Al3Sc(111) on CaWO4(112) (scheelite structure)
functional: ML-r²SCAN+rVV10
remark: this method failed a lab check
W_sep: 0.80 J/m^2

SrGaAg3GeS6 [P1]
functional: ML-hybrid DFT (HSE06)
electronic dielectric constant: 5.72

1L PtSe2 contacted by NbSe2
functional: ML-r²SCAN+rVV10
unrelaxed interfacial cleavage energy: 0.31 J/m^2

As2Fe2Mg [P-4m2]
functional: ML-r²SCANh
remark: without LO-TO splitting
maximum zone-center phonon frequency (no LO-TO splitting): 292 cm-1

O4SnTi [Pmc2_1]
functional: ML-PBE0
remark: without LO-TO splitting
maximum zone-center phonon frequency (no LO-TO splitting): 803 cm-1

ZrP2O6Br2 [P-3m1]
functional: ML-r²SCAN+rVV10
G-modulus: 21.9 GPa

melt-quenched amorphous (Al2O3)0.266(ZrO2)0.519(GeO2)0.215
functional: ML-r²SCAN+rVV10
remark: a learned potential made the glass
Young's modulus E: 131 GPa

titanium hafnium lanthanum oxide glass (Hf/(Ti+Hf+La) = 0.26, La/(Ti+Hf+La) = 0.23)
functional: ML-r²SCAN+rVV10
remark: a learned potential made the glass
formation energy: -3.57 eV/atom